Surrogate-model predictions

Q: What does ML-estimated HSE give for Sn on Zr's site next to interstitial Mn in monoclinic ZrO2 in P21/c (remark: shallow levels aren't counted)?
A: The (0/-1) level's depth below the conduction band minimum is 1.08 eV.

Task: estimate the ML-estimated HSE result for the N$_{\mathrm{O}}$-Nb$_{\mathrm{La}}$ associate in hexagonal lanthanum sesquioxide (remark: shallow levels aren't counted).
Answer: (+7/+6) level's depth below the conduction band minimum 4.32 eV